Output of a DFT surrogate for real and hypothetical materials

[ML-r2SCAN+rVV10] cubic CoSi2(110)/orthorhombic Ta3S2(010) stack: contact potential = 0.09 eV